Rough figures, taken from calculations and perturbed at random

We ran approximate hybrid DFT (HSE06) on Si on the Sn site in rutile tin(IV) oxide in P4_2/mnm, tetragonal and found that its (0/+1) donor level above the valence band is 0.1 eV.

When B_i migration in zinc blende gallium(III) antimonide in F-43m, cubic (singly positive) is calculated with approximate hybrid DFT (HSE06), the ΔE_m for 3D migration is 0.68 eV.

We ran approximate hybrid DFT (HSE06) on Sc on the Hf site adjacent to Si on the Hf site in hafnium(IV) oxide in Pca2_1, orthorhombic and found that its (-2/-1) double acceptor level above the valence band is 4.9 eV.

When substitutional B adjacent to substitutional Sb in diamond-cubic germanium is calculated with approximate hybrid DFT (HSE06), the association energy for (B_Ge–Sb_Ge)^{0} formed from B_Ge^{-1} + Sb_Ge^{+1} (energy cost of separating the pair) is 0.42 eV.

We ran approximate hybrid DFT (HSE06) on C on the O site adjacent to In on the Ga site in monoclinic gallium sesquioxide and found that its (-2/-1) double acceptor level above the valence band is 3.72 eV.

We ran approximate hybrid DFT (HSE06) on F on the O site adjacent to an O vacancy in rutile (titanium(IV) oxide) (remark: sensitive to the host's soft mode) and found that its association energy for neutral defects (energy cost of separating the pair) is 0.01 eV.

When B on the Si site adjacent to the K interstitial in α-quartz silicon(IV) oxide is calculated with approximate hybrid DFT (HSE06), the association energy for (B_Si–K_i)^{0} formed from B_Si^{-1} + K_i^{+1} (energy cost of separating the pair) is 0.68 eV.

When Si on the Hf site adjacent to the H interstitial in hafnium zirconate in Pc, monoclinic (ordered mixed crystal) is calculated with approximate hybrid DFT (HSE06), the association energy for Fermi level in the middle of the gap (energy cost of separating the pair) is 0.68 eV.

When Bi on Si's site next to Bi on Si's site in diamond cubic Si in Fd-3m is calculated with approximate hybrid DFT (HSE06), the association energy for neutral defects (energy cost of separating the pair) is -0.15 eV.

When Sn on In's site next to a vacancy of In in zinc-blende InP in F-43m is calculated with approximate hybrid DFT (HSE06) (remark: Sn_In–v_In(0) can rearrange into a lower defect; Sn_In–v_In can rearrange into a lower defect), the (-1/0) acceptor level above the valence band is 0.78 eV.

We ran approximate hybrid DFT (HSE06) on C on the Si site adjacent to a Si vacancy in beta-trisilicon tetranitride (remark: C_Si–v_Si can rearrange into a lower defect; v_Si can rearrange into a lower defect) and found that its association energy for (C_Si–V_Si)^{0} formed from C_Si^{0} + V_Si^{0} (energy cost of separating the pair) is 2.24 eV.

When Ca on the Al site adjacent to an Al vacancy in sapphire (aluminum(III) oxide) is calculated with approximate hybrid DFT (HSE06) (remark: Ca_Al–v_Al(-4) may not be converged; Ca_Al–v_Al can rearrange into a lower defect; v_Al can rearrange into a lower defect), the association energy for (Ca_Al–V_Al)^{-4} formed from Ca_Al^{-1} + V_Al^{-3} (energy cost of separating the pair) is -0.86 eV.

We ran approximate hybrid DFT (HSE06) on Ca migration by the vacancy mechanism in In2O3 in Ia-3 (bixbyite, on In's site, paired with a vacancy of In, charge -4) (remark: The guest and the vacancy have formal charges of one sign, so they may repel, and be kept together only by the definition) and found that its ΔE_m for 3D migration is 2.34 eV.

We ran approximate hybrid DFT (HSE06) on N on the O site adjacent to Y on the Ge site in quartz-type germanium(IV) oxide (remark: N_O–Y_Ge(+3) can rearrange into a lower defect; N_O–Y_Ge(+3) may not be converged; N_O–Y_Ge can rearrange into a lower defect; the host may rearrange around N_O–Y_Ge(+2); a lower state of N_O–Y_Ge(+3) may be missing) and found that its (+2/+3) triple donor level above the valence band is -0.26 eV.

We ran approximate hybrid DFT (HSE06) on F on O's site next to a vacancy of Zr in monoclinic ZrO2 in P21/c (remark: the host may rearrange around F_O–v_Zr(+1); the host may rearrange around F_O–v_Zr(0); F_O–v_Zr can rearrange into a lower defect) and found that its (0/+1) donor level above the valence band is 1.25 eV.

We ran approximate hybrid DFT (HSE06) on Cl on the C site adjacent to a C vacancy in 4H-carborundum in P6_3mc, hexagonal (remark: Cl_C–v_C(0) has rearranged away from the named sites; Cl_C–v_C(-1) has rearranged away from the named sites) and found that its (-1/0) acceptor level above the valence band is 3.14 eV.